Machine-learning estimates, not calculations

ML-predicted r²SCAN+rVV10 gives Hf3Si2(110)/Pd2Ge(10-10) a work of separation of 4.2 J/m².
ML-predicted r²SCAN+rVV10 gives Ta2Ni(211)/Yb(111) a work of separation of 2.8 J/m².
ML-predicted r²SCAN+rVV10 gives I4/mcm CuAl2(101) on Fm-3m Al(111) a work of separation of 2.1 J/m².
ML-predicted r²SCAN+rVV10 gives NbSe2(0001)/Ti3SiC2(10-12) a work of separation of 1.2 J/m².
ML-predicted r²SCAN+rVV10 gives ZrSi2(010)/TiAl(110) a work of separation of 3.7 J/m².
ML-predicted r²SCAN+rVV10 predicts that HoHg(111)/Rb2Te(111) (remark: this method failed a lab check: work of separation) has a work of separation of 0.6 J/m².
ML-predicted r²SCAN+rVV10 predicts that ScF3(110)/PbI2(0001) [4H polytype] has a work of separation of 0.2 J/m².
ML-predicted r²SCAN+rVV10 gives ZrRh3(100)/TiAl(001) a work of separation of 6.8 J/m².